Estimated by a model fitted to DFT

ML-estimated r2SCAN+rVV10 gives Ni (001)/NbO (110) (remark: this method has passed no lab check, and failed one on pairs that react) an interface separation energy of 3.81 J/m².

ML-estimated r2SCAN+rVV10 predicts that P4_2/mnm Ti2N (111) on Pm-3m TiIr3 (110) has a work of separation per unit area of 5.74 J/m².

ML-estimated r2SCAN+rVV10 predicts that TiAl (101)/Al-terminated Nb2AlC (0001) (remark: this method has passed no lab check, and failed one on pairs that react) has an interface separation energy of 3.31 J/m².

ML-estimated r2SCAN+rVV10 predicts that P6/mmm YB2(10-11) on Immm Ti3B4(001) has a work of separation per unit area of 3.07 J/m².

ML-estimated r2SCAN+rVV10 gives Fm-3m Co2FeSi (111) on Fm-3m Pd (110) a work of separation per unit area of 4.52 J/m².

ML-estimated r2SCAN+rVV10 predicts that Pm-3m LuPd (110) on P6_222 NbSi2 (10-10) has a work of separation per unit area of 3.26 J/m².

ML-estimated r2SCAN+rVV10 gives I-42m NiSi3P4 (100) on Fm-3m SrSe (100) a work of separation per unit area of 0.34 J/m².

ML-estimated r2SCAN+rVV10 predicts that P4_2/mnm TaO2 (100) on Fm-3m Rh2P (111) has a work of separation per unit area of 1.27 J/m².

ML-estimated r2SCAN+rVV10 gives Y(0001) on B-ended VB2(0001) (aluminium diboride structure) (remark: this method has passed no lab check, and failed one on pairs that react) an interface separation energy of 4.74 J/m².

ML-estimated r2SCAN+rVV10 gives P6_3/mmc PtSn (10-11) on P-6m2 WN (10-10) a work of separation per unit area of 1.43 J/m².

ML-estimated r2SCAN+rVV10 predicts that I4/mmm Mn2Au(110) on P63/mmc Cr2AlC(0001) has a work of separation per unit area of 4.29 J/m².

ML-estimated r2SCAN+rVV10 gives Cmcm FeAl6 (001) on P-3m1 Ag2F (10-10) a work of separation per unit area of 3.19 J/m².

ML-estimated r2SCAN+rVV10 gives R-3m Bi4Se3 (0001) on P6_3/m Nb3Te4 (10-10) a work of separation per unit area of 0.8 J/m².

ML-estimated r2SCAN+rVV10 predicts that Pmc2_1 ScAlN2 (100) [wurtzite (11-20)] on R-3m B6P (0001) has a work of separation per unit area of 3.87 J/m².

ML-estimated r2SCAN+rVV10 gives Im-3m Fe (111) on Pnnm Ti2Se (100) a work of separation per unit area of 3.82 J/m².

ML-estimated r2SCAN+rVV10 predicts that P4mm BaTiO3 (100) on R-3m NaInSe2 (10-14) has a work of separation per unit area of 1.11 J/m².

ML-estimated r2SCAN+rVV10 predicts that Pnma Pt2Ge3 (001) on R3c Ag3AsS3 (11-20) (remark: this method failed a lab check: work of separation) has a work of separation per unit area of 1.16 J/m².

ML-estimated r2SCAN+rVV10 predicts that I4/mcm Zr2Ni (110) on Pnma BaI2 (001) (remark: this method failed a lab check: work of separation) has a work of separation per unit area of 1.03 J/m².

ML-estimated r2SCAN+rVV10 predicts that Y (0001)/KCl (110) (remark: this method failed a lab check: a work of adhesion's change between two substrates) has an interface separation energy of 0.7 J/m².

ML-estimated r2SCAN+rVV10 predicts that La (111)/Si-terminated RuSi (111) (remark: this method has passed no lab check, and failed one on pairs that react) has an interface separation energy of 3.38 J/m².

ML-estimated r2SCAN+rVV10 gives Ta(110) on Nb2O5(110) (B-type pentoxide structure) (remark: this method failed a lab check: a work of adhesion's change between two substrates) an interface separation energy of 2.54 J/m².

ML-estimated r2SCAN+rVV10 gives Fm-3m HoTe(100) on Pm-3m ScPt3(110) a work of separation per unit area of 2.77 J/m².

ML-estimated r2SCAN+rVV10 gives Fm-3m Al (110) on Pm-3m YZn (100) a work of separation per unit area of 2.53 J/m².

ML-estimated r2SCAN+rVV10 gives P63/mmc Ru(0001) on P-62m CaP(10-10) (remark: this method failed a lab check: work of separation) a work of separation per unit area of 2.77 J/m².

ML-estimated r2SCAN+rVV10 predicts that Pt (001)/Nb2C (0001) (remark: this method has passed no lab check, and failed one on pairs that react) has an interface separation energy of 6.56 J/m².

ML-estimated r2SCAN+rVV10 gives Pnma Ir3Si4 (100) on Pnma CaH2 (001) (remark: this method failed a lab check: work of separation) a work of separation per unit area of 2.4 J/m².

ML-estimated r2SCAN+rVV10 predicts that I4_1md NbAs (001) on Pm-3m TmTl (100) has a work of separation per unit area of 3.19 J/m².

ML-estimated r2SCAN+rVV10 predicts that Pm-3m HoHg (100) on P2_1/m HfS3 (001) (remark: this method failed a lab check: work of separation) has a work of separation per unit area of 2.72 J/m².

ML-estimated r2SCAN+rVV10 gives Pm-3m Po (100) on I-42d CuInS2 (110) (remark: this method failed a lab check: work of separation) a work of separation per unit area of 0.56 J/m².

ML-estimated r2SCAN+rVV10 predicts that Fm-3m ScB12 (111) on Pnnm RuP2 (010) (remark: this method failed a lab check: work of separation) has a work of separation per unit area of 3.14 J/m².

ML-estimated r2SCAN+rVV10 gives P2_13 ZrOS (100) on Pnma SrHfO3 (101) a work of separation per unit area of 2.3 J/m².

ML-estimated r2SCAN+rVV10 predicts that Pm-3m VTc (100) on Ccce AuSn4 (010) has a work of separation per unit area of 3.4 J/m².